Machine-learning estimates, not calculations

According to ML-HSE06, Te replacing a N atom next to a Mn_i interstitial in wurtzite GaN has a neutral binding energy of 0.16 eV.
According to ML-estimated HSE06, lithium substituting for hafnium next to a copper atom at an interstitial site in monoclinic HfO2 has a reaction energy gain for Li_Hf(-3) + Cu_i(+1) → Li_Hf–Cu_i(-2) of 1.91 eV.
According to ML-predicted HSE06, an extra, interstitial Li atom paired with interstitial Mn in In0.5Ga0.5As, with In and Ga in alternate (001) planes (the real alloy is mostly random) has a binding energy of the pair in charge state +2 of -0.05 eV.
At the estimated HSE06 level, the Sb_In substitutional defect next to substitutional F on the P site in cubic InP in F-43m shows a binding energy evaluated at the conduction band's bottom of 1.37 eV.
According to ML-HSE06, interstitial C adjacent to O substituting for Ti in anatase TiO2 in I41/amd has a defect-pair binding energy for O_Ti(-1) + C_i(+1) → O_Ti–C_i(0) of 3.63 eV.
According to estimated HSE06, Ag on Y's site next to Hf on Y's site in cubic Y2O3 in Ia-3 has a binding energy in the neutral charge state of 4.45 eV.
According to ML-HSE06, an interstitial Si atom and an interstitial H atom side by side in diamond cubic Si in Fd-3m has a binding energy for E_F pinned at the valence band's top of 1.21 eV.
At the ML-predicted HSE06 level, a nearest-neighbor pair of Te substituting for As and Na on the Ga site in zinc-blende GaAs shows a complex binding energy for total charge 0 of 0.67 eV.